Surrogate-model predictions (not simulated directly).

Calculations on TbNiIn2 (Cmcm) with ML-r2SCAN (remark: without LO-TO splitting) yield a highest-frequency Γ mode without LO–TO splitting of 195 cm⁻¹.
Calculations on Ba6Ga9Si3Ni2Ge (P4/mmm, #123) with ML-r2SCAN yield an electron-phonon resistivity at 300 K of 80 uOhm cm.
Calculations on ordered Sn0.1Si0.9 (R3m, #160) with ML-r2SCAN yield an electronic dielectric permittivity εel (r2SCAN meta-GGA) of 12.3.
With ML-r2SCAN+rVV10, we obtain for amorphous Al72Mg25Nb3 oxide (remark: a learned potential made the glass) a formation energy per atom of -3.16 eV/atom.
Calculations on CsPbVSe4 (P-1) with ML-r2SCAN yield a total (electronic + ionic) dielectric constant of 15.3.
Calculations on yttrium on the strontium site in SrBi2Ta2O9 (Cmc21, #36) with ML-r2SCAN with HSE06 band edges (remark: further charges may be stable) yield a trap level Et − Ev (0/1+) of 3.83 eV.
With ML-r2SCAN+rVV10 with HSE06 band edges, we obtain for hexagonal Mg(0001) on top of cubic CaO(100) (remark: this method failed a lab check) an Ec − EF at the interface of 1.70 eV.
Calculations on cubic ThSe(100)/cubic KF(100), fit 2 with ML-r2SCAN+rVV10 (remark: this method failed a lab check) yield a work of separation per unit area of 0.36 J/m^2.
Calculations on the a-SiO2/a-HfO2 interface with Bi–La oxide interlayer (cation ratio 50:50) with ML-r2SCAN (remark: a learned potential made the glass; this method failed a lab check; the HfO2 is largely crystalline) yield a threshold-voltage change (ΔVTH) of -0.713 V.
With ML-r2SCAN, we obtain for the (3-2-11) facet of Dy2Rh12P7 (P-3, #147) a r2SCAN-calculated oxygen adsorption energy ΔE_O of -0.59 eV.
With ML-r2SCAN with HSE06 band edges, we obtain for an aluminum antisite on the chromium site in Al5Cr5S6O9 (P31m, #157) (remark: further charges may be stable) a trap level Et − Ev (0/1+) of 0.33 eV.
With ML-HSE06, we obtain for SrSmGaO4 (P1, #1) (remark: 4f levels left out) an estimated band-gap energy of 5.28 eV.
Calculations on Na2Ca3O6 (C2/m, #12) with ML-r2SCAN yield a formation enthalpy of -2.19 eV/atom.
With ML-r2SCAN, we obtain for La5Ir2Ag (I4/mcm, #140) an ωp of 2.27 eV.
With ML-r2SCAN+rVV10, we obtain for melt-quenched amorphous Si23Al7.1In2.8La2.5O64.6 (remark: a learned potential made the glass) a Young modulus of 73 GPa.
With ML-r2SCAN+rVV10, we obtain for amorphous Si75N25 at 2.402 g/cm³ (remark: a learned potential made the glass) a Young modulus of 137 GPa.